BaCuLaSe3 (space group Pnma, no. 62) / ML-r2SCAN+rVV10 and r2SCAN / m*_pol (electron): 0.94 m0